Learned estimates of DFT results for materials that may not exist (not simulated directly).

ML-DFT-r2SCAN run on non-crystalline tin gallium aluminum oxide (Ga/(Sn+Ga+Al) = 0.39, Al/(Sn+Ga+Al) = 0.14) (remark: a learned potential made the glass) finished: static dielectric constant ε0 = 12.8
an ML model of the study of adsorption in HSE06 (starting from r2SCAN's structures) run on Ga5P3Se3 in Pmm2, (010) surface finished: sulfur adsorption energy calculated with the HSE06 hybrid functional = -0.13 eV
ML-DFT-r2SCAN run on Zr4CuGa in P4/mcc finished: E_f = -0.29 eV per atom
ML-DFT-r2SCAN run on (0001)-oriented BaSc2S3 surface in P-3m1 finished: E_surf = 0.71 J/m2